Approximate values from a learned model for materials that may not exist.

Task: estimate the ML-r2SCAN with hybrid band edges result for amorphous Zr0.7Hf0.3O2 on 4H-SiC (remark: a learned potential made the glass; this method failed a lab check).
Answer: conduction band offset (Zr0.7Hf0.3O2 relative to 4H-SiC) 0.4 eV